## beta-CaB4O7
ML-r2SCAN meta-GGA results
remark: without LO-TO splitting
maximum zone-center phonon frequency (no LO-TO splitting): 1327 1/cm

## BaRhZn2 intermetallic [I4/mcm]
ML-r2SCAN meta-GGA results
formation energy from the elements: -0.35 eV per atom

## Y2CSe2 bilayer
ML-r²SCAN+rVV10 results
remark: this method failed a lab check
ideal work of separation: 0.305 J/m^2

## In0.625Ga0.375As0.375P0.625–In0.25Al0.75As0.875Sb0.125 heterointerface, pseudomorphic on InP(110)
ML-HSE06 with spin–orbit coupling results
remark: this method failed a lab check
conduction band discontinuity ΔEc (positive if higher in In0.25Al0.75As0.875Sb0.125): 0.66 eV

## beryllium gallium vanadium oxide (BeGaVO4) [Pnma], (101) surface plane
ML-r2SCAN meta-GGA results
ionisation energy: 4.19 eV

## zirconium vanadium oxide (ZrV2O6) [C2/m], (010) surface plane, from the bulk band edges
ML-HSE06 hybrid DFT results
ionisation energy: 6.51 eV

## YbV2Pt4 intermetallic [I4/mmm], (112) surface plane
an ML model of the study of adsorption in HSE06 (starting from r²SCAN+rVV10's structures) results
O adsorption energy (HSE06): -1.45 eV

## P-3m1 MgBr2(0001) on P4/nmm LaSF(001)
ML-r²SCAN+rVV10 with HSE06 band edges results
valence band discontinuity ΔEv (positive if higher in MgBr2): -1.11 eV